Q: What does ML-r2SCAN give for the interface between NbPd and HfO$_2$, interfacial oxygen 4.5 nm⁻² (remark: a learned potential made the glass; this method failed a lab check)?
A: The effective work function is 4.4 eV.